Surrogate-model predictions

{"compound": "fluorite ThO2(111)/α-BaCu2S2(101) interface", "method": "ML-predicted r²SCAN+rVV10", "interface separation energy [J/m2]": 0.6}
{"compound": "triclinic Fe3Al2Si3(001)/rock-salt NaI(100) interface", "method": "ML-predicted r²SCAN+rVV10", "interface separation energy [J/m2]": 0.58}
{"compound": "orthorhombic NiSi(111)/antifluorite Li2O(111) interface", "method": "ML-predicted r²SCAN+rVV10", "remark": "this method failed a lab check: work of separation", "interface separation energy [J/m2]": 1.31}
{"compound": "Fm-3m GdSb(100) on C2/c LuNbO4(110)", "method": "ML-predicted r²SCAN+rVV10", "remark": "this method failed a lab check: work of separation", "interface separation energy [J/m2]": 1.19}
{"compound": "Pt(001) on MgTiO3(0001) (ilmenite structure)", "method": "ML-predicted r²SCAN+rVV10", "remark": "this method failed a lab check: a work of adhesion's change between two substrates", "work of interfacial separation per unit area [J/m2]": 1.05}
{"compound": "orthorhombic Al2TiO5(010)/cubic AlAs(110) interface", "method": "ML-predicted r²SCAN+rVV10", "interface separation energy [J/m2]": 0.63}
{"compound": "P63/mmc BN(0001) on R-3m Sb2Te3(0001)", "method": "ML-predicted r²SCAN+rVV10", "interface separation energy [J/m2]": 0.26}
{"compound": "Immm RbO(011) on R-3c InF3(01-12)", "method": "ML-predicted r²SCAN+rVV10", "interface separation energy [J/m2]": 0.63}
{"compound": "fcc Co(111)/trigonal SrMg2Bi2(10-11) interface", "method": "ML-predicted r²SCAN+rVV10", "remark": "this method failed a lab check: work of separation", "interface separation energy [J/m2]": 1.49}
{"compound": "Cd(0001) bonded to rock salt-type BaO(110)", "method": "ML-predicted r²SCAN+rVV10", "remark": "this method failed a lab check: a work of adhesion's change between two substrates", "work of interfacial separation per unit area [J/m2]": 0.88}
{"compound": "rhombohedral Ti8C5(01-12)/orthorhombic Ir3Si4(100) interface", "method": "ML-predicted r²SCAN+rVV10", "interface separation energy [J/m2]": 3.36}
{"compound": "P63/mmc Zr(0001) on P63/mmc MgMoN2(0001)", "method": "ML-predicted r²SCAN+rVV10", "remark": "this method failed a lab check: work of separation", "interface separation energy [J/m2]": 2.17}
{"compound": "hexagonal MgB2(10-11)/tetragonal TiH2(101) interface", "method": "ML-predicted r²SCAN+rVV10", "interface separation energy [J/m2]": 2.3}
{"compound": "Pd(001) bonded to Re-terminated rhenium diboride-type ReB2(0001)", "method": "ML-predicted r²SCAN+rVV10", "remark": "this method has passed no lab check, and failed one on pairs that react", "work of interfacial separation per unit area [J/m2]": 4.56}
{"compound": "Im-3m Li(110) on I4/mmm Bi2O2Se(103)", "method": "ML-predicted r²SCAN+rVV10", "remark": "this method failed a lab check: work of separation", "interface separation energy [J/m2]": 1.71}
{"compound": "layered LiNbO2(0001)/SiO2(101) (I-42d) interface", "method": "ML-predicted r²SCAN+rVV10", "interface separation energy [J/m2]": 1.52}
{"compound": "orthorhombic Nb3B4(001)/cubic Xe(111) interface", "method": "ML-predicted r²SCAN+rVV10", "remark": "this method failed a lab check: work of separation", "interface separation energy [J/m2]": 0.33}
{"compound": "orthorhombic CaAg(010)/hexagonal NdGa2(10-11) interface", "method": "ML-predicted r²SCAN+rVV10", "interface separation energy [J/m2]": 1.55}
{"compound": "monoclinic PbTi3O7(100)/cubic SiGe(110) interface", "method": "ML-predicted r²SCAN+rVV10", "interface separation energy [J/m2]": 1.33}
{"compound": "hexagonal Zr5Si3(10-10)/rhombohedral NaScO2(0001) interface", "method": "ML-predicted r²SCAN+rVV10", "remark": "this method failed a lab check: work of separation", "interface separation energy [J/m2]": 0.66}
{"compound": "orthorhombic VB(111)/orthorhombic Cu3Ge(100) interface", "method": "ML-predicted r²SCAN+rVV10", "interface separation energy [J/m2]": 3.13}
{"compound": "Fm-3m VN(100) on P-6m2 WN(0001)", "method": "ML-predicted r²SCAN+rVV10", "interface separation energy [J/m2]": 3.73}
{"compound": "cubic Li2Se(110)/γ-Sr2GeSe4(010) interface", "method": "ML-predicted r²SCAN+rVV10", "interface separation energy [J/m2]": 0.7}
{"compound": "orthorhombic W2C(101)/rhombohedral ZrCl2(0001) interface", "method": "ML-predicted r²SCAN+rVV10", "remark": "this method failed a lab check: work of separation", "interface separation energy [J/m2]": 0.48}